Learned estimates of DFT results for possibly hypothetical materials (not first-principles results).

Within ML-r2SCAN meta-GGA, Mg5Co6Sb [Immm] is found to have a resistivity times mean free path of 22.3 ×10⁻¹⁶ Ω m².

Within ML-r2SCAN meta-GGA, O6VRh [I4/mmm] is found to have a resistivity times mean free path of 34.5 ×10⁻¹⁶ Ω m².

Within ML-r2SCAN meta-GGA, CeFe4Co3Hg3Ir [R3m] is found to have a resistivity times mean free path of 19.0 ×10⁻¹⁶ Ω m².

La10Si3Ge3As2 [P21/m] was studied in ML-r2SCAN meta-GGA, where its resistivity times mean free path equals 67 ×10⁻¹⁶ Ω m².